amorphous N80Sb20 oxide was studied in ML-r2SCAN+rVV10 (remark: a learned potential made the glass), where its Young's modulus equals 40 GPa.

amorphous 38.7Al2O3–22.6B2O3–38.7HfO2 (mol%) was studied in ML-r2SCAN+rVV10 (remark: a learned potential made the glass), where its Young's modulus equals 124 GPa.

Within ML-r²SCAN, amorphous W36Mo64 (remark: a learned potential made the glass; the modulus is about 15% above a fully relaxed glass's) is found to have a Young's modulus of 193 GPa.

Within ML-r2SCAN+rVV10, amorphous 32.3B2O3–21.5Al2O3–38.5MgO–7.7SiO2 (mol%) (remark: a learned potential made the glass) is found to have a Young's modulus of 84 GPa.